trigonal Rb6Po2H in P-3m1, #164; ML-r²SCAN+rVV10; estimated min. direct gap (incl. SOC) 0.82 eV
monoclinic Bi2Ca3O6 in P2_1, #4; ML-DFT (r2SCAN); maximum energy harvesting figure of merit 1.89 GPa
BaV2Zn4O10 in I-4; ML-DFT (r2SCAN); birefringence Δn 0.018
SrZnSnTe3 in P1; ML-r²SCAN+rVV10; κ_min 0.337 W/m·K
cubic ZnPd in Pm-3m, #221; ML-DFT (r2SCAN); reflectance at 650 nm 64.9 %
Zn4CdSe5 in P1; ML-r²SCAN and r²SCAN+rVV10; ionic dielectric constant 3.11
orthorhombic Ba2IF3 in Cmcm, #63; ML-DFT (r2SCAN); C11 63 GPa
ZrW2N4 in P-31m; ML-DFT (r2SCAN); D(E_F) 0.089 per eV per atom